Task: estimate the ML-r2SCAN+rVV10 result for Sb(0001) on Al-ended Ti3AlC2(0001) (312 MAX structure) (remark: this method failed a lab check).
Answer: work of separation 0.8 J m-2

Task: estimate the ML-r2SCAN+rVV10 result for Re (0001)/Li-terminated LiAlO2 (101) (remark: this method failed a lab check).
Answer: work of separation 0.8 J m-2

Task: estimate the ML-r2SCAN+rVV10 result for TiN (001)/La-terminated La2SiO5 (010) (remark: this method failed a lab check).
Answer: work of separation 1.1 J m-2

Q: What does ML-r2SCAN+rVV10 give for Sb (0001)/Al-terminated Ti2AlC (0001) (remark: this method failed a lab check)?
A: The work of separation is 0.8 J m-2.

Task: estimate the ML-r2SCAN+rVV10 result for La (001)/MgF2 (100) (remark: this method failed a lab check).
Answer: work of separation 0.6 J m-2

Task: estimate the ML-r2SCAN+rVV10 result for Zn (0001)/ZrC (001) (remark: this method failed a lab check).
Answer: work of separation 1.7 J m-2

Q: What does ML-r2SCAN+rVV10 give for Li (110)/bixbyite-type In2O3 (110) (remark: this method failed a lab check)?
A: The work of separation is 2.5 J m-2.

Task: estimate the ML-r2SCAN+rVV10 result for Pd (111)/NaTaO3 (010) (remark: this method failed a lab check).
Answer: work of separation 0.7 J m-2

Task: estimate the ML-r2SCAN+rVV10 result for Cu3Au (111)/Ti-terminated PbTiO3 (100) (remark: this method failed a lab check).
Answer: work of separation 1.1 J m-2

Q: What does ML-r2SCAN+rVV10 give for Sb(0001) on PdCoO2(01−11) (delafossite structure) (remark: this method failed a lab check)?
A: The work of separation is 1.1 J m-2.

Task: estimate the ML-r2SCAN+rVV10 result for CuAu (101)/graphite-type C (0001) (remark: this method failed a lab check).
Answer: work of separation 0.5 J m-2

Task: estimate the ML-r2SCAN+rVV10 result for Sc (0001)/MoB2 (10−14) (remark: this method failed a lab check).
Answer: work of separation 4.4 J m-2